Surrogate-model predictions

## diamond-cubic elemental silicon (space group Fd-3m), vacancy-assisted diffusion of substitutional Ca on Si sites, 2+ charge state
ML-predicted DFT (r2SCAN) results
migration barrier: 2.05 eV

## theta-aluminum(III) oxide, Fe_Al-Fe_i complex
estimated hybrid DFT (HSE06) results
E_bind (energy cost of separating the pair) for Fe_Al× + Fe_i• ⇌ (Fe_Al–Fe_i)•: 0.69 eV

## wurtzite gallium mononitride, Ca_Ga-Lu_Ga complex
ML-estimated hybrid DFT (HSE06) results
remark: shallow levels aren't counted
(0/−) defect level above the top of the valence band: 0.55 eV

## monoclinic ZrO2 (space group P21/c), Be on Zr's site next to Ti on Zr's site
surrogate hybrid DFT (HSE06) results
E_bind (energy cost of separating the pair) for neutral pair from neutral constituents: 0.42 eV

## 2H-MoS2 (space group P63/mmc), Al on Mo's site next to W on Mo's site
ML-predicted hybrid DFT (HSE06) results
E_bind (energy cost of separating the pair) for Al_Mo′′ + W_Mo× ⇌ (Al_Mo–W_Mo)′′: -0.09 eV

## 4H-carborundum, B_C-Mg_Si complex
ML-estimated hybrid DFT (HSE06) results
E_bind (energy cost of separating the pair) for B_C× + Mg_Si• ⇌ (B_C–Mg_Si)•: 1.51 eV

## HfZrO4 (hafnium zirconate) (space group Pc), P_Zr-V_O complex, ordered arrangement of the alloy atoms
surrogate hybrid DFT (HSE06) results
remark: shallow levels aren't counted
(−/2−) defect level below the bottom of the conduction band: 0.77 eV

## tungstenite (tungsten(IV) sulfide) (space group P6_3/mmc), Si_W-Sn_W complex
estimated hybrid DFT (HSE06) results
remark: shallow levels aren't counted
(−/2−) defect level above the top of the valence band: 0.55 eV

## wurtzite aluminium nitride (space group P6_3mc), substitutional Sc on the Al site next to vanadium in an interstitial position
ML-estimated hybrid DFT (HSE06) results
remark: shallow levels aren't counted
(0/−) defect level above the top of the valence band: 5.18 eV

## rutile germanium(IV) oxide, Mg_Ge-N_O complex
ML-hybrid DFT (HSE06) results
remark: shallow levels aren't counted
(+/0) defect level above the top of the valence band: 1.53 eV

## rhombohedral lanthanum aluminium oxide (space group R-3c), Cd_La-K_La complex
ML-estimated hybrid DFT (HSE06) results
remark: shallow levels aren't counted
(2−/3−) defect level above the top of the valence band: 1.02 eV

## wurtzite ZnO (space group P63mc), Na on Zn's site next to Si on O's site
ML-hybrid DFT (HSE06) results
E_bind (energy cost of separating the pair) for Na_Zn′ + Si_O• ⇌ (Na_Zn–Si_O)×: 1 eV

## beta-Ga2O3 (space group C2/m), Ge on Ga's site next to La on Ga's site
ML-predicted hybrid DFT (HSE06) results
remark: shallow levels aren't counted
(2+/+) defect level above the top of the valence band: 0.32 eV

## zinc-blende ZnS (space group F-43m), interstitial Co next to interstitial Ni
ML-hybrid DFT (HSE06) results
remark: shallow levels aren't counted
(3+/2+) defect level above the top of the valence band: 0.23 eV

## Si2N2O (space group Cmc21), Be on Si's site next to Te on O's site
estimated hybrid DFT (HSE06) results
E_bind (energy cost of separating the pair) for Be_Si× + Te_O• ⇌ (Be_Si–Te_O)•: 4.48 eV

## cubic boron monoarsenide (space group F-43m), Be_B-O_i complex
estimated hybrid DFT (HSE06) results
remark: shallow levels aren't counted
(0/−) defect level below the bottom of the conduction band: 1.78 eV

## monoclinic HfO2 (space group P21/c), P on Hf's site next to Ta on Hf's site
estimated hybrid DFT (HSE06) results
remark: shallow levels aren't counted
(3−/4−) defect level below the bottom of the conduction band: 0.09 eV

## A-lanthanum sesquioxide, Ga_O-Si_La complex
ML-predicted hybrid DFT (HSE06) results
remark: shallow levels aren't counted
(2−/3−) defect level above the top of the valence band: 5.07 eV

## cubic diamond (carbon), P_C-Cu_i complex
ML-estimated hybrid DFT (HSE06) results
remark: shallow levels aren't counted
(+/0) defect level below the bottom of the conduction band: 2.53 eV

## C54 titanium disilicide (space group Fddd), vacancy-assisted diffusion of substitutional Ni on Si sites
ML-estimated DFT (r2SCAN) results
migration barrier: 1.12 eV

## zinc-blende GaP (space group F-43m), Sb on Ga's site next to interstitial F
ML-estimated hybrid DFT (HSE06) results
E_bind (energy cost of separating the pair) for neutral pair from neutral constituents: 1.1 eV

## HfSiO4 (space group I41/amd), Ta migration by the interstitial mechanism, zircon-type, charge +3
estimated DFT (r2SCAN) results
migration barrier: 0.67 eV

## β-trisilicon tetranitride, Na_Si-Si_N complex
surrogate hybrid DFT (HSE06) results
E_bind (energy cost of separating the pair) for Na_Si′′′ + Si_N• ⇌ (Na_Si–Si_N)′′: 2.88 eV

## cubic scandium sesquioxide, Ca_Sc-V_Sc complex
ML-estimated hybrid DFT (HSE06) results
E_bind (energy cost of separating the pair) for Ca_Sc′ + V_Sc′ ⇌ (Ca_Sc–V_Sc)′′: 0.34 eV

## hcp cobalt metal (space group P6_3/mmc), vacancy-assisted diffusion of substitutional N on Co sites
ML-DFT (r2SCAN) results
migration barrier: 0.93 eV